Machine-learning estimates, not calculations

[estimated HSE06] AlAs (F-43m), Ga migration by the interstitial mechanism, zinc-blende, charge -1: migration barrier = 1.17 eV
[ML-estimated HSE06] 2H-MoS2 (P63/mmc), Cu–W defect pair (Cu(i)–W(Mo)): binding energy (positive if they attract) (Fermi level at the conduction band's bottom) = -0.02 eV
[surrogate HSE06] monoclinic ZrO2 (P21/c), vacancy–As defect pair (V(O)–As(Zr)) (remark: shallow levels aren't counted): transition level above valence band (-1/-2) = 4.41 eV
[ML-estimated HSE06] orthorhombic HfO2 (Pca21), Nb–Al defect pair (Nb(Hf)–Al(Hf)) (remark: shallow levels aren't counted): transition level below conduction band (+2/+1) = 5.69 eV
[surrogate HSE06] alpha-quartz GeO2 (P3121), S–Mg defect pair (S(O)–Mg(Ge)): binding energy (positive if they attract) (Fermi level at the conduction band's bottom) = 0.48 eV
[estimated HSE06] 3C-SiC, N–K defect pair (N(C)–K(Si)) (remark: shallow levels aren't counted): transition level above valence band (-1/-2) = 1.35 eV
[surrogate HSE06] alpha-quartz SiO2 (P3221), Cu–B defect pair (Cu(i)–B(Si)): binding energy (positive if they attract) (between neutral defects) = 6.24 eV
[ML-predicted HSE06] α-GaN, N–Be defect pair (N(i)–Be(Ga)): binding energy (positive if they attract) (Be_Ga(0) + N_i(+1) → Be_Ga–N_i(+1)) = 2.21 eV
[ML-HSE06] zinc-blende InP, Mo–Hf defect pair (Mo(In)–Hf(In)): binding energy (positive if they attract) (Hf_In(+1) + Mo_In(+1) → Hf_In–Mo_In(+2)) = -0.15 eV
[surrogate HSE06] wurtzite AlN (P63mc), Cl–Sn defect pair (Cl(i)–Sn(Al)): binding energy (positive if they attract) (Sn_Al(+1) + Cl_i(+1) → Sn_Al–Cl_i(+2)) = -0.6 eV
[ML-predicted HSE06] ZB GaAs, Fe–Cl defect pair (Fe(i)–Cl(i)): binding energy (positive if they attract) (Fermi level at the conduction band's bottom) = 0.45 eV
[ML-predicted HSE06] zincite (ZnO), K–N defect pair (K(i)–N(O)) (remark: shallow levels aren't counted): transition level above valence band (+1/0) = 0.85 eV
[ML-estimated HSE06] InGaZnO4 (P2/m), Sc on In's site next to interstitial Mn, an ordered alloy: binding energy (positive if they attract) (Sc_In(0) + Mn_i(0) → Sc_In–Mn_i(0)) = 0.15 eV
[estimated HSE06] monoclinic Ga2O3, O–Be defect pair (O(Ga)–Be(Ga)): binding energy (positive if they attract) (Be_Ga(0) + O_Ga(+2) → Be_Ga–O_Ga(+2)) = 0.85 eV
[ML-HSE06] tetragonal HfSiO4 (I41/amd), C–Na defect pair (C(i)–Na(Hf)) (remark: shallow levels aren't counted): transition level above valence band (-2/-3) = 4.87 eV
[surrogate HSE06] θ-Al2O3 (C2/m), As on Al's site next to Ge on Al's site (remark: shallow levels aren't counted): transition level above valence band (+2/+1) = 2.7 eV
[ML-predicted HSE06] α-SnO, Y–B defect pair (Y(Sn)–B(Sn)) (remark: shallow levels aren't counted): transition level above valence band (+1/0) = 0.19 eV
[ML-estimated HSE06] β-Si3N4 (P63/m), B on Si's site next to Nb on Si's site: binding energy (positive if they attract) (B_Si(-1) + Nb_Si(0) → B_Si–Nb_Si(-1)) = 0.38 eV
[ML-HSE06] In2O3 (Ia-3), H migration by the interstitial mechanism, bixbyite, charge -1: migration barrier = 1.35 eV
[ML-estimated r²SCAN] diamond-cubic Si, migration of the Br interstitial, q=-1: migration barrier = 1.17 eV
[ML-HSE06] monoclinic ordered Hf0.5Zr0.5O2 (Pc), W–Sr defect pair (W(Hf)–Sr(Hf)), atomically ordered alloy: binding energy (positive if they attract) (Sr_Hf(-2) + W_Hf(-1) → Sr_Hf–W_Hf(-3)) = -0.15 eV
[surrogate HSE06] tetragonal SrTiO3 (I4/mcm), vacancy–Mn defect pair (V(O)–Mn(Sr)): binding energy (positive if they attract) (between neutral defects) = 0.88 eV
[estimated HSE06] sinoite (Si2N2O), I–Fe defect pair (I(O)–Fe(Si)): binding energy (positive if they attract) (Fe_Si(-2) + I_O(+1) → Fe_Si–I_O(-1)) = 2.74 eV
[ML-estimated r²SCAN] anatase TiO2, vacancy-mediated Zn diffusion on the Ti sublattice, q=-6: migration barrier = 2.03 eV
[ML-predicted HSE06] hexagonal La2O3 (P-3m1), C on O's site next to Ga on La's site: binding energy (positive if they attract) (C_O(+4) + Ga_La(0) → C_O–Ga_La(+4)) = 1.95 eV
[surrogate HSE06] diamond-cubic Ge (Fd-3m), Zn on Ge's site next to interstitial H: binding energy (positive if they attract) (Fermi level at the conduction band's bottom) = 0.5 eV
[estimated HSE06] zinc-blende CdTe, H–Hf defect pair (H(i)–Hf(Cd)) (remark: shallow levels aren't counted): transition level above valence band (+3/+1) = 0.54 eV
[surrogate HSE06] cubic ZnTe, Ni–Sb defect pair (Ni(i)–Sb(Zn)): binding energy (positive if they attract) (Fermi level at the valence band's top) = -0.45 eV
[ML-estimated HSE06] wurtzite BeO, vacancy-mediated Br diffusion on the O sublattice, q=+3: migration barrier = 3.42 eV